{"compound": "ZnInGaO4 (indium gallium zinc oxide)", "space_group": "R3m, no. 160", "system": "vacancy-mediated Zn self-diffusion, ion charge: 2, path: the easiest", "method": "ML-r²SCAN on a learned potential's paths", "migration barrier Em [eV]": 1.28}
{"compound": "C(100) [Fd-3m] on top of MoTe2(0001) [P63/mmc], lattice match 2", "method": "ML-r²SCAN+rVV10 with HSE06 band edges", "valence band offset of C with respect to MoTe2 [eV]": -1.01}
{"compound": "In0.625Ga0.375As0.25P0.75–Al0.75Ga0.25As0.5Sb0.5 heterointerface on a (001) InAs0.75P0.25 substrate", "method": "ML-HSE06 with spin–orbit coupling", "remark": "this method failed a lab check", "conduction band offset of Al0.75Ga0.25As0.5Sb0.5 with respect to In0.625Ga0.375As0.25P0.75 [eV]": 0.75}
{"compound": "monolayer GaS on Ti2CCl2", "method": "ML-r²SCAN+rVV10 with HSE06 band edges", "remark": "this method failed a lab check", "φBn [eV]": 1.10}
{"compound": "Y3ONS2", "space_group": "C2/m, no. 12", "system": "substitutional P impurity at the S site (P_S)", "method": "ML-DD-RSH-CAM", "remark": "further charges may be stable", "acceptor ionization energy (0/−1) [eV]": 1.67}
{"compound": "Mg2Ge3O8", "space_group": "R-3m, no. 166", "method": "ML-r2SCAN", "bulk modulus B [GPa]": 157}
{"compound": "amorphous 55Ta2O5–11.7Al2O3–23.3ZnO–10GeO2 (mol%)", "method": "ML-r²SCAN+rVV10", "remark": "a learned potential made the glass", "material density [g/cc]": 6.84}
{"compound": "LaAl2Fe3Si12As15", "space_group": "Cmc21", "method": "ML-r²SCANh", "estimated electronic band gap [eV]": 1.51}
{"compound": "Pd5Tl3", "space_group": "P-3m1", "system": "(0001) surface", "method": "ML-r2SCAN", "specific surface energy [J/m2]": 0.84}
{"compound": "Ca3GeSe4", "space_group": "Pmm2, no. 25", "method": "ML-r²SCAN+rVV10", "modulus of rigidity [GPa]": 32.9}
{"compound": "ScFe3Ge2", "space_group": "P63/mmc, no. 194", "system": "(0001) surface", "method": "an ML model of the study of adsorption in HSE06+D4 (starting from r²SCAN+rVV10's structures)", "adsorption energy of carbon from HSE06 with the D4 dispersion correction [eV]": 2.01}
{"compound": "amorphous 39.9Ga2O3–37.7MgO–17.4SiO2–5.1Nb2O5 (mol%)", "method": "ML-r2SCAN", "remark": "a learned potential made the glass", "static dielectric constant": 10.7}
{"compound": "GaSe monolayer contacted by Ni(100)", "method": "ML-r²SCAN+rVV10 with HSE06 band edges", "remark": "this method failed a lab check", "φBn [eV]": 0.94}
{"compound": "HfNbO3N", "space_group": "P21, no. 4", "system": "temperature: 300", "method": "ML-r2SCAN", "lattice contribution to the thermal conductivity at 300 K (directional average, single isotope per element, r2SCAN + BTE) [W m⁻¹ K⁻¹]": 8.7}
{"compound": "amorphous Li50Ga26In16Sn8 oxide", "method": "ML-r2SCAN", "remark": "a learned potential made the glass", "static dielectric constant": 11.7}
{"compound": "CaTi3O7", "space_group": "Pnma, no. 62", "method": "ML-r2SCAN", "remark": "without LO-TO splitting", "ω_max(Γ) [cm-1]": 992}